Q: What does ML-r2SCAN with HSE06's shift give for a-Bi₂₈S₄₆Se₂₆ (remark: a learned potential made the glass; this method failed a lab check)?
A: The predicted Tauc band gap is 1.56 eV.

Q: What does ML-r2SCAN with HSE06's shift give for amorphous 61.9Ta₂O₅-15Lu₂O₃-23SiO₂ (mol%) (remark: a learned potential made the glass; this method failed a lab check)?
A: The predicted Tauc band gap is 4.82 eV.

Q: What does ML-r2SCAN with HSE06's shift give for a-Si₀.₆₄Zr₀.₁₆Sr₀.₁₁Ca₀.₀₉O₁.₁₃₇N₀.₄₄₂ (remark: a learned potential made the glass; this method failed a lab check)?
A: The predicted Tauc band gap is 4.25 eV.

Q: What does ML-r2SCAN with HSE06's shift give for amorphous Zr93W7 oxide (remark: a learned potential made the glass; this method failed a lab check)?
A: The predicted Tauc band gap is 4.49 eV.

Task: estimate the ML-r2SCAN with HSE06's shift result for a-SiYBOxNy (Si:Y:B = 52:40:8, O:N = 51:49) (remark: a learned potential made the glass; this method failed a lab check).
Answer: predicted Tauc band gap 4.37 eV

Task: estimate the ML-r2SCAN with HSE06's shift result for amorphous Ga10Sb6S84 (remark: a learned potential made the glass; this method failed a lab check).
Answer: predicted Tauc band gap 1.91 eV

Task: estimate the ML-r2SCAN with HSE06's shift result for a-Ge₃₃Se₃₉Te₂₈ (remark: a learned potential made the glass; this method failed a lab check).
Answer: predicted Tauc band gap 0.91 eV

Task: estimate the ML-r2SCAN with HSE06's shift result for a-Si₉Te₆₉Se₂₂ (remark: a learned potential made the glass; this method failed a lab check).
Answer: predicted Tauc band gap 0.68 eV

Task: estimate the ML-r2SCAN with HSE06's shift result for amorphous 65.5TeO₂-13B₂O₃-21.5SiO₂ (mol%) (remark: a learned potential made the glass; this method failed a lab check).
Answer: predicted Tauc band gap 3.75 eV

Task: estimate the ML-r2SCAN with HSE06's shift result for a-Mg₅₄As₄Te₄₂ (remark: a learned potential made the glass; this method failed a lab check).
Answer: predicted Tauc band gap 2.40 eV

Task: estimate the ML-r2SCAN with HSE06's shift result for amorphous 42.1ZrO₂-33.9BaO-17Ta₂O₅-7SnO₂ (mol%) (remark: a learned potential made the glass; this method failed a lab check).
Answer: predicted Tauc band gap 5.11 eV

Task: estimate the ML-r2SCAN with HSE06's shift result for amorphous 57.1SiO₂-33ZnO-9.9Al₂O₃ (mol%) (remark: a learned potential made the glass; this method failed a lab check).
Answer: predicted Tauc band gap 4.68 eV

Q: What does ML-r2SCAN with HSE06's shift give for amorphous 47.1Al₂O₃-42.6ZrO₂-10.3GeO₂ (mol%) (remark: a learned potential made the glass; this method failed a lab check)?
A: The predicted Tauc band gap is 5.47 eV.

Q: What does ML-r2SCAN with HSE06's shift give for amorphous Si65K15Hf14B6 oxide (remark: a learned potential made the glass; this method failed a lab check)?
A: The predicted Tauc band gap is 6.44 eV.

Task: estimate the ML-r2SCAN with HSE06's shift result for a-Ge₃₁S₄₄As₂₅ (remark: a learned potential made the glass; this method failed a lab check).
Answer: predicted Tauc band gap 1.42 eV

Task: estimate the ML-r2SCAN with HSE06's shift result for amorphous 46.2GeO₂-38.2SnO₂-15.6In₂O₃ (mol%) (remark: a learned potential made the glass; this method failed a lab check).
Answer: predicted Tauc band gap 2.69 eV